# Output of a DFT surrogate for real and hypothetical materials (not simulated directly)

[ML-r2SCAN with HSE06 band edges] Cd₄Se₃Te (space group P4̄3m, no. 215), aluminum atom occupying a cadmium lattice site (AlCd), in the growth that favours it most (remark: further charges may be stable): formation energy with Fermi level in mid gap = -0.44 eV
[ML-DFT (r2SCAN)] Pd20Al3B6 (space group Fm-3m): mean linear thermal expansion at 300 K = 11.8 ppm/K
[ML-r2SCAN+rVV10 with HSE06 band edges] MoSe₂(0001)/GdVO₄(100) (remark: 4f levels left out): valence offset (film less substrate) = 3.05 eV
[ML-DFT (r2SCAN)] La3V5Si6As6P13 (space group P31m): formation energy = -0.60 eV per atom
[ML-r2SCAN+rVV10] amorphous Ag₃₉Nb₁₁Se₅₀ (at.%) (remark: a learned potential made the glass): density = 6.63 g/cm³
[ML-r2SCAN with hybrid band edges] a-Y₀.₆Zr₀.₄O₁.₇/Si₃Ge (remark: a learned potential made the glass; this method failed a lab check): electron barrier = 1.79 eV
[ML-DFT (r2SCAN)] Mg3Pt4Zn7 (space group C2/m): predicted band gap = 0.00 eV
[ML-r2SCAN+rVV10] SrTe(100)/SmRh(110) (remark: this method failed a lab check): work of separation = 1.07 J/m²
[ML-DFT (r2SCAN)] Zr₅Pb₃–GaN(101̄0) interface: interface energy = 0.01 J/m²
[ML-DFT (r2SCAN)] Ca₆PtBi₂ (space group P6̄2m, no. 189): resistivity at 300 K = 92 μΩ cm
[ML-r2SCAN+rVV10] amorphous (B₂O₃)₀.₃₇₉(TiO₂)₀.₆₂₁ (remark: a learned potential made the glass): density = 2.88 g/cm³
[ML-r2SCAN+rVV10 with HSE06 band edges] CuAu(101) on Li2SiO3(100) (lithium metasilicate structure): electron barrier = 3.85 eV